Output of a DFT surrogate for possibly hypothetical materials

C3La4ScTe (Pnma, No. 62), (3 1 0) face by an ML model of the study of adsorption in HSE06+D4 (starting from r²SCAN's structures) → energy of adsorption of oxygen from D4-corrected HSE06 -3.07 eV
ordered Sb2Te1.5S1.5 (P2_1/m, No. 11), (0 1 2) face by an ML model of the study of adsorption in HSE06+D4 (starting from r²SCAN+rVV10's structures) → CO adsorption energy (HSE06+D4) -0.14 eV